Wherever a method is named below, the value is a machine-learned estimate of what it would give, not a calculation or measurement. Some random noise has been added.

The entry for Ga at a site normally held by Si in the interfacial region of Pb/SiGe(110) (remark: an idealized interface) records the estimated DFT (r2SCAN) segregation energy per atom (most stable interface position minus a position inside the semiconductor) as -0.4 eV.
The relaxed separation work that estimated DFT (r2SCAN) assigns to NiAl(110) on ZrSi(111) with 11.0 Cl atoms per square nanometre trapped beneath the film (remark: not checked against measurements) is 0.0 J/m2.
Based on estimated DFT (r2SCAN), the film-substrate work of separation (including relaxation, with the impurity remaining on the surface where it is more stable) for an overlayer of TiN(001) on CaF2(110) with Mn at a coverage of 1/4 ML at the buried interface (remark: not checked against measurements) is estimated at about 1.0 J/m2.
Evaluating the interfacial dopant segregation energy for substitutional N on the Si site at the interface of amorphous Y0.6B0.4O1.5 on Si(100) (remark: an idealized interface; a learned potential made the glass) with estimated DFT (r2SCAN) gives about -1.3 eV.
The predicted relaxed separation work (lower of the values for leaving the impurity on the film or on the substrate) for TiN(001) deposited over 0.11 ML of B on WB(112) (remark: not checked against measurements), using estimated DFT (r2SCAN), is about 1.8 J/m2.
The estimated hybrid DFT (HSE06) value of the association energy (neutral defects, energy released on pairing) for a zinc dopant on a silicon site complexed with interstitial aluminum in zinc-blende SiGe (modeled as an ordered alloy) is 2.0 eV.
Note that the estimated DFT (r2SCAN) minimum segregation energy (interface minus semiconductor interior, at the most favourable site) for the amorphous Y2O3/Si(100) heterointerface hosting an interstitial N atom (remark: an idealized interface; a learned potential made the glass) is -2.20 eV.
The estimated DFT (r2SCAN) data give the relaxed work of separation (impurity left on the energetically preferred surface) for the interface between Bi(0001) and baddeleyite-structured ZrO2(001) containing O at an areal density of 13.0 nm^-2 (remark: not checked against measurements) as about 0.16 J/m2.
[estimated hybrid DFT (HSE06)] The complex binding energy (> 0 is attractive) for neutral defects for the Bi–H complex (BiS–HS) in 2H-MoS2 is about 0.3 eV.
With exchange and correlation described by estimated DFT (r2SCAN), the relaxed work of separation (impurity left on the energetically preferred surface) for AgMg(110) on W2B(101) with 0.44 ML of F where the two meet (remark: not checked against measurements) is about 1.0 J/m2.
For the E$_{b}$ for neutral pair from neutral constituents (energy cost of separating the pair) of an interstitial zinc atom complexed with an interstitial aluminum atom (Zn$_{i}$–Al$_{i}$) in tetragonal O$_{3}$SrTi (I4/mcm), estimated hybrid DFT (HSE06) yields about 0.5 eV.
What does estimated hybrid DFT (HSE06) give for the E$_b$ (energy released on pairing) for neutral defects of a Ge$_\text{Al}$-Va$_\text{O}$ pair in alpha-Al$_2$O$_3$? 2.3 eV.
For Sc(0001) on VB(101) with 1.00 ML of S between them (remark: not checked against measurements), the work of adhesion (energy per area to part the interface into relaxed surfaces, leaving the impurity where the energy is lower) expected from estimated DFT (r2SCAN) is about 1.5 J/m2.
Within estimated DFT (r2SCAN), the interface segregation energy for an interstitial F atom where ScRh3 meets Si(100) (remark: an idealized interface) comes to -1.1 eV.
